Estimates, from a fitted model

# ML-estimated Debye temperature [kelvin]; ML-estimated average atomic volume [Å³/atom]; ML-estimated thermal conductivity [W/(m K)]; ML-estimated formation enthalpy [eV per atom]; ML-estimated compression modulus [GPa]
NdV3Ni13Pt: 401 12.44 18.6 -0.23 187
TiGaRu: 399 14.69 8.5 -0.61 176
CoRuTaSi: 332 13.28 5.6 -0.55 245
ZrScTiNbAl: 327 19.52 11.1 -0.27 99
HoMo4Ga20: 306 17.27 10.1 -0.21 97
Gd0.73Yb0.1La0.02Sc0.15P0.2V0.8O4: 414 13.33 4.03 -3.16 128
Ir0.83Si2.17O4: 466 12.32 7.4 -2.55 116
TiPdBr: 194 19.74 1.91 -0.85 54
H2Mo4Te8: 178 23.2 2.49 -0.32 42.9
YbIr3: 218 16.28 18.5 -0.50 224
SrIrSi3: 338 18.07 21.3 -0.64 109
Sc0.88V0.12N0.47O0.53: 663 11.60 6.4 -2.77 181
CaTi4Si12: 680 15.02 19.0 -0.50 127
Mg2In: 230 22.8 59 -0.13 42.0
Zn3Sb: 223 20.6 27.5 -0.04 51
HNiVO4: 506 10.38 3.53 -1.81 85
CaLaCrO4: 520 12.67 3.17 -3.21 142
Ca8Cu3As2PdO10: 387 14.67 1.79 -2.34 89
Rb4LuMg: 87.3 60.4 6.1 0.08 6.0
Pr3Ti11B4: 378 17.31 9.6 -0.32 104
Bi2Gd: 152 29.7 11.6 -0.71 55
Pr7Cu10Si2Sn8: 296 20.6 18.3 -0.57 84
Mn2Ti2As2OF2: 308 14.60 2.55 -1.94 82
HIr5: 365 12.64 65 0.00 328
Sm2Ga3: 307 22.7 10.0 -0.72 74
Li3Fe2Se4: 227 19.93 2.97 -0.89 32.5
NaAl0.98Ga0.02Si: 376 21.3 4.05 -0.19 41.6
Mg2AgZn: 296 18.04 121 -0.17 62
NbMo11: 441 15.68 103 -0.03 258
La3Cu3Sb4 (space group No. 220): 283 24.0 2.20 -0.90 75
Rh2La0.7Mn0.3Pb: 233 19.39 13.5 -0.51 123
Tm2Ru2O7: 457 11.65 3.56 -2.52 200